Surrogate-model predictions

Crystal & Space group & Case & Functional & Result \\
\hline
Rh & Fm-3m & Pt_Rh + V_Rh complex, fcc & ML-estimated r2SCAN & long-range migration barrier 1.89 eV \\
GaP & - & Ru interstitial in charge state +2, zinc-blende & ML-r2SCAN & migration barrier 1.4 eV \\
SiC & - & N on the C site paired with a C vacancy in the +1 charge state, 4H & estimated r2SCAN & migration barrier 4.42 eV \\
tetragonal ZrO2 & - & -5 state of the Ga_Zr–V_Zr complex & ML-HSE06 & diffusion barrier 2.64 eV \\
rock-salt ZrN & - & Zr-site Ge with an adjacent Zr vacancy & ML-predicted r2SCAN & migration energy 2.93 eV \\
ZnSe & F-43m & Nb_i [+3], zinc-blende & estimated r2SCAN & hopping barrier for long-range diffusion 1.25 eV \\
Al2O3 & R-3c & interstitial Sc diffusion, corundum, charge +3 & ML-estimated r2SCAN & migration barrier 3.61 eV \\
fcc Ni & - & Cd_Ni + V_Ni complex & ML-predicted r2SCAN & migration enthalpy 1.35 eV \\
TiO2 & P42/mnm & Y_Ti-V_Ti pair with charge -5, rutile & ML-estimated r2SCAN & migration energy 2.01 eV \\
polar orthorhombic HfO2 & - & Ti_i in the +3 charge state & ML-predicted HSE06 & energy barrier for diffusion (excluding formation) 2.92 eV \\
InGaZnO4 & P2/m & W_i in charge state +3, ordered crystalline & estimated HSE06 & energy barrier for diffusion (excluding formation) 1.33 eV \\
SnO2 & P42/mnm & Cd_Sn–V_Sn pair with charge -6, rutile & ML-predicted r2SCAN & migration barrier 2.1 eV \\
Si2N2O & - & Ti interstitial in charge state +1, orthorhombic & estimated r2SCAN & migration enthalpy 0.75 eV \\
Y2O3 & Ia-3 & vacancy-mediated Zn_Y (V_Y partner) with charge -3, bixbyite & estimated r2SCAN & migration energy 2.34 eV \\
zinc-blende AlAs & - & Nb_int [-1] & estimated r2SCAN & energy barrier for diffusion (excluding formation) 1.78 eV \\
zinc-blende CdTe & - & Mo_i in the +3 charge state & ML-r2SCAN & rate-limiting migration barrier 1.01 eV \\
BeO & P63mc & Sc interstitial [+1], wurtzite & surrogate r2SCAN & hopping barrier for long-range diffusion 1.31 eV \\
ZrSiO4 & I41/amd & interstitial C diffusion, zircon-type, charge -2 & ML-estimated r2SCAN & migration barrier 1.22 eV \\
Au & - & F interstitial, fcc & surrogate r2SCAN & migration enthalpy 0.31 eV \\
bixbyite In2O3 & - & P(O) diffusing via V(O) with charge -1 & ML-r2SCAN & hopping barrier for long-range diffusion 2.79 eV \\
LaAlO3 & R-3c & interstitially diffusing Cr in charge state +3, rhombohedral & ML-estimated r2SCAN & migration barrier 2.31 eV \\
SnO & P4/nmm & interstitial carbon diffusion, tetragonal, charge +2 & estimated r2SCAN & kinetic barrier to long-range diffusion 1.07 eV \\
YOF & R-3m & Cr migration by the interstitial mechanism, rhombohedral, charge +3 & ML-r2SCAN & activation energy for migration 2.25 eV \\
rutile GeO2 & - & interstitially diffusing S in the +2 charge state & surrogate r2SCAN & long-range migration barrier 1.47 eV \\